Estimated by a model fitted to DFT

alpha-aluminium oxide, Ge_Al–N_i center | surrogate HSE06 | E_bind for Ge_Al⁺¹ + N_i⁻¹ ⇌ (Ge_Al–N_i)⁰ (positive if bound) 0.86 eV
4H-carborundum, Si_C–Cr_i center | surrogate HSE06 (remark: shallow levels aren't counted) | (+1/0) CTL below the CBM 0.58 eV